Properties predicted by machine learning for possibly hypothetical materials

We ran ML-r²SCAN+U on InGa$_{2}$AlO$_{6}$ [P-1] and found that its mean linear CTE at 300 K is 5.0 ppm/°C.

When GdB2C [R-3m] is calculated with ML-r²SCAN, quasi-harmonic to first order, the r²SCAN orientation-averaged coefficient of linear thermal expansion at 300 K is 5.9 ppm/°C.